Estimates, from a fitted model

Columns: ML-estimated relative permittivity; ML-estimated linear thermal expansivity [10⁻⁶/K]
As1.9P0.1O3 | 8.7 31.6
CuTi2O2(IO4)2 | 22.1 12.4
AgBiCrMoO8 | 24.2 12.0
Hf2BiHO6 | 42.0 7.4
LiEu2PBr2 | 11.0 21.9
Tl2BaV2MnO8 | 15.6 13.9
NaZr2Al5O12 | 12.1 7.2
InH3 | 11.2 24.7
InCuBrCl4 | 6.2 23.2
KEr0.97Fe0.03Mo2O8 | 9.6 13.4
Ba2AlTaO6 | 19.4 8.3
Y2MnZnO6 | 18.0 10.5
NdTaTi2PbO9 | 130 7.0
PtI2 [P-3m1] | 8.7 22.5
Ba2NdPtO6 | 19.6 9.2
As0.5P1.5S5 | 7.3 20.3
KVZn4O7 | 9.9 10.5
I0.2Xe0.8 | 3.35 49.2
PrInS3 | 21.3 13.1
MnCoBi2O6 | 28.8 11.1
FeSe3F15 | 6.1 26.5
Ti2Pr2O7 | 37.5 10.6
Ca4GdFe3O10 | 20.1 9.9
CaGd2MnNiO7 | 18.0 10.6
Y2.9Ca0.1GaO6 | 12.9 10.1
NbTiAlO6 | 25.6 6.7
Li2Mo2O7 [P-1] | 9.9 18.2
SrPt2NiO6 | 11.2 9.4
Fe0.4Cr2.6O4 | 12.9 6.9
Hf3PdO8 | 18.2 6.0
CaGeSnO5 [C2/c, #15] | 14.7 7.9
DyTaSe4 [P2/c, #13] | 18.8 11.6